Machine-learning estimates, not calculations

[ML-predicted r2SCAN+rVV10] C2/c Ta6S(001) on P-62m Pd2Si(11-21): W_sep = 4 J/m^2
[ML-predicted r2SCAN+rVV10] Cu15Si4(110) deposited on MgAu(110): W_sep = 2.48 J/m^2